Approximate values: calculated results with some random noise added.

Going by approximate HSE06 with spin–orbit coupling, the valence band lineup (first layer measured from the second layer) for the interface of In0.625Ga0.375As0.5P0.5 with AlAsP (P fraction 0.875), pseudomorphic on GaAs(001) should be about 0.68 eV.
Based on approximate HSE06, the peak energy of the highest guest-atom jump for Al migration by the vacancy mechanism in CaF2 (Fm-3m, fluorite-type, on Ca's site, paired with a vacancy of Ca, charge -1) is estimated at 1.2 eV.
Estimated impurity segregation energy from the bulk for Sb for Si in plane 2 (site 4, with 4 Si as neighbours) at a contact of amorphous Mo0.33Si0.67 on Si, sample 2 (approximate r²SCAN (Ansatz, unrelaxed, k points: 2, spin orbit: False)): about -0.85 eV.
The approximate HSE06 data give the pairing energy (neutral pair from neutral constituents, positive = bound) for the Ga_i-Be_Ga associate in monoclinic Ga2O3 (remark: Be_Ga–Ga_i(+2) has rearranged away from the named sites) as about 4.39 eV.
The short answer is that the approximate r2SCAN solute energy within In0.25Ga0.75As referenced to that within GaAs for beryllium sitting on gallium or indium sites where the In0.25Ga0.75As layer meets the underlying GaAs(001) (1.56×10¹⁴ per cm²) is about -0.17 eV.
We consider scandium sitting on gallium or indium sites where the In0.25Ga0.75As layer meets the underlying GaAs(001) (1.56×10¹⁴ per cm²), for which the approximate HSE06 E_rel (Ga site, GaAs interior, main interface site = 0) is about 0.29 eV.
With exchange and correlation described by approximate r²SCAN+rVV10 with HSE06 band edges, the conduction band lineup (top layer measured from the bottom layer) for MoSeTe on PtTeSe is 0.91 eV.
Property: E_CBM - E(0/-1); system: vanadium (V, which isn't a vacancy) on Si's site in 4H-SiC (P63mc); approximate HSE06 value: 1.1 eV.
At the approximate HSE06 level, the E_mig along [0 0 1] for migration of the Ti interstitial in zircon-type ZrSiO4 (q=+4) (remark: In r2SCAN a form with the displaced host atom further from the guest, or the host further rearranged, lies up to 0.6 eV below the lowest compact form) is 0.6 eV.
Checked the approximate HSE06 pairing energy (neutral pair from neutral constituents, positive = bound) for the V_O-N_O associate in ZrSiO4 (I4_1/amd, no. 141) and got 0.9 eV.
For the Te_As-Cu_Ga associate in zincblende GaAs, the pairing energy (E_F at midgap, positive = bound) expected from approximate HSE06 is 1.1 eV.
